Crystal; Theory; Remark; Predicted Tauc gap energy E_T [eV]
amorphous Si89N7Mg4 oxynitride with 50% N; ML-r2SCAN with HSE06's shift; "a learned potential made the glass; this method failed a lab check"; 5.04
non-crystalline hafnium potassium barium oxynitride (K/(Hf+K+Ba) = 0.32, Ba/(Hf+K+Ba) = 0.22, N/(N+O) = 0.41); ML-r2SCAN with HSE06's shift; "a learned potential made the glass; this method failed a lab check"; 3.07
amorphous Sn69W21In10 oxide; ML-r2SCAN with HSE06's shift; "a learned potential made the glass; this method failed a lab check"; 3.26
amorphous Ba67Si20La13 oxide; ML-r2SCAN with HSE06's shift; "a learned potential made the glass; this method failed a lab check"; 4.49